Surrogate-model predictions

trigonal CaMg$_{2}$Sb$_{2}$ (0001) covered by orthorhombic Nb$_{3}$B$_{4}$ (001) / ML-r²SCAN+rVV10 (remark: this method failed a lab check: work of separation) / W$_{sep}$: 1.88 J m-2
VSi-terminated trivanadium silicide (001)/lanthanum (111) interface / ML-r²SCAN+rVV10 (remark: this method has passed no lab check, and failed one on pairs that react) / W$_{sep}$: 3.03 J m-2